Estimates, from a fitted model

For each compound: ML-estimated volume per atom [Å^3]; ML-estimated heat of formation [eV/atom]
Cs2ThF6, 20.1, -3.82
KCa7Th3O12F3, 14.97, -3.66
UTaC, 15.90, -0.49
Rb2U7O22, 16.38, -3.19
Ba12K2U2As6O23, 19.17, -2.71